RbZr7Nb7C23 (space group Pmm2) by ML-r2SCAN meta-GGA → electrical resistivity at 300 K 37 μΩ cm
SrTa2V2PdC2 (space group R3m) by ML-r2SCAN meta-GGA → electrical resistivity at 300 K 49 μΩ cm
Co2Be3Al (space group P4/mmm) by ML-PBEsol+SOC → electrical resistivity at 300 K 10 μΩ cm
Al24 Cu1 Mg1 Pd14 (space group P3m1) by ML-r2SCAN meta-GGA → electrical resistivity at 300 K 10 μΩ cm
B6 Fe5 Mn5 O6 (space group Cmmm) by ML-DFT (PBEsol) → electrical resistivity at 300 K 78 μΩ cm
C2 Ni1 Pr1 (space group Amm2) by ML-PBEsol+SOC → electrical resistivity at 300 K 73 μΩ cm
La2Zn5Al3 (space group P-4m2) by ML-DFT (PBEsol) → electrical resistivity at 300 K 20 μΩ cm
L21 Co$_{2}$VAl by ML-DFT (PBEsol) → electrical resistivity at 300 K 37 μΩ cm
Os4 Pd7 Tm2 Zn3 (space group P$\bar{6}$2m) by ML-r2SCAN meta-GGA → electrical resistivity at 300 K 50 μΩ cm
Co9 Cr1 Ni1 Zr3 (space group Imm2) by ML-DFT (PBEsol) → electrical resistivity at 300 K 75 μΩ cm
TiNbN2 (space group P4/mmm) by ML-r2SCAN meta-GGA → electrical resistivity at 300 K 21 μΩ cm
Ni2 P3 Sr3 (space group Cmcm) by ML-r2SCAN meta-GGA → electrical resistivity at 300 K 63 μΩ cm
Ag2 Ir1 O4 (space group C2/m) by ML-r2SCAN meta-GGA → electrical resistivity at 300 K 77 μΩ cm
SrNi4As2 (space group R-3m) by ML-r2SCAN meta-GGA → electrical resistivity at 300 K 23 μΩ cm
MnAuTe4 (space group P2/m) by ML-DFT (PBEsol) → electrical resistivity at 300 K 70 μΩ cm
Al1 Hf6 V1 (space group R$\bar{3}$m) by ML-r2SCAN meta-GGA → electrical resistivity at 300 K 112 μΩ cm
Al5 Rh1 (space group I4/mcm) by ML-r2SCAN meta-GGA → electrical resistivity at 300 K 47 μΩ cm
Al2 Ge3 Nb5 Ni12 Sc3 (space group P$\bar{1}$) by ML-DFT (PBEsol) → electrical resistivity at 300 K 116 μΩ cm
In3CuPt14Rh3 (space group P21/m) by ML-r2SCAN meta-GGA → electrical resistivity at 300 K 41 μΩ cm
K2 Sc3 Te6 (space group C2/m) by ML-r2SCAN meta-GGA → electrical resistivity at 300 K 65 μΩ cm
B2 C1 Co2 Y2 (space group C2/m) by ML-PBEsol+SOC → electrical resistivity at 300 K 39 μΩ cm
Sr2PdRhAs2 (space group P-6m2) by ML-PBEsol+SOC → electrical resistivity at 300 K 24 μΩ cm
Cu1 Fe8 Ni8 Zn1 (space group P$\bar{3}$m1) by ML-DFT (PBEsol) → electrical resistivity at 300 K 4.0 μΩ cm
Ge3 Np1 (space group Pm$\bar{3}$m) by ML-DFT (PBEsol) → electrical resistivity at 300 K 37 μΩ cm
Ge2 Li1 Ni2 (space group I4/mmm) by ML-r2SCAN meta-GGA → electrical resistivity at 300 K 19 μΩ cm
Cu3 Pd4 Tm2 Y1 Zn2 (space group C2) by ML-r2SCAN meta-GGA → electrical resistivity at 300 K 23 μΩ cm
In3 La4 Pr2 Si6 (space group P4/mbm) by ML-r2SCAN meta-GGA → electrical resistivity at 300 K 84 μΩ cm
Ag2 Cu1 In4 Ni4 (space group Fm$\bar{3}$m) by ML-r2SCAN meta-GGA → electrical resistivity at 300 K 9 μΩ cm
Er1 Na3 Se9 Sr1 Zr4 (space group R$\bar{3}$m) by ML-r2SCAN meta-GGA → electrical resistivity at 300 K 98 μΩ cm
P4 Sc3 Ta1 (space group I$\bar{4}$m2) by ML-PBEsol+SOC → electrical resistivity at 300 K 28 μΩ cm
Y20VB3 (space group P6/mmm) by ML-r2SCAN meta-GGA → electrical resistivity at 300 K 209 μΩ cm
Eu1 Ir2 Si2 (space group I4/mmm) by ML-DFT (PBEsol) → electrical resistivity at 300 K 18 μΩ cm